Rough figures, taken from calculations and perturbed at random.

Note on S migration by the interstitial mechanism in GaP (F-43m, zinc-blende, charge 0): migration barrier in all three dimensions with approximate DFT-r2SCAN is about 1.4 eV.
For a system consisting of Sn migration by the vacancy mechanism in W (Im-3m, bcc, on W's site, paired with a vacancy of W), the approximate DFT-r2SCAN activation energy of the diffusion coefficient is 4.91 eV.
The approximate HSE06+SOC prediction for the ΔE_c (second layer relative to the first layer) of a GaP0.5As0.5/GaAs heterostructure on GaAs(110) is -0.24 eV.
Going by approximate HSE06 (VASP, unrelaxed), the electron barrier height shift for P for Si in the film (site 24, with 7 Ti and 2 Si as neighbours) at a contact of amorphous Ti0.50Si0.50 on Si, wide sample 6 should be -0.1 eV.
The approximate HSE06 (VASP, unrelaxed, k points: 2) data give the electron barrier height shift for substitutional P on Si site 13 (6 Ti and 1 Si neighbors) in the film of the amorphous Ti0.50Si0.50/Si contact (sample 8) as about -0.06 eV.
The predicted ΔE_c (second layer relative to the first layer) for an In0.25Ga0.75As0.375P0.625/Ga0.875Al0.125As heterostructure on GaAs(001), using approximate HSE06+SOC, is -0.1 eV.
In approximate r²SCAN (Ansatz, unrelaxed), the segregation energy ΔE_seg vs. bulk associated with substitutional As on Si site 1 (1 Ge and 3 Si neighbors) in layer 5 of the a-Ti0.33(Si,Ge)0.67/Si0.5Ge0.5 interface (sample 4) is about -0.16 eV.
With approximate PBE0, the (4+/5+) defect level above the top of the valence band for the H(i)–N(O) center in rhombohedral perovskite LaAlO3 is 0.56 eV.
The ΔE_v (film relative to the substrate) that approximate r²SCAN+rVV10 with HSE06 band edges assigns to the NdAlO3(01-12) (R-3c)/HfO2(010) (Pbca) heterointerface (remark: 4f levels left out) is 1.3 eV.
The approximate r²SCAN+rVV10 with HSE06 band edges result for the p-type SBH of MoN(10-10) (P63mc) on SiGe(110) (F-43m) (remark: this method failed a lab check: a barrier's change between two metals on one substrate) is about 0.39 eV.
According to approximate DFT-r2SCAN, the migration barrier in all three dimensions for vanadium interstitial migration in S1 Zn1 (F-43m, zinc-blende, q = +2, unpaired electrons: 3) (remark: By the program's test, r2SCAN's top is a crossing of two electronic states, and not a smooth saddle) equals 1.39 eV.
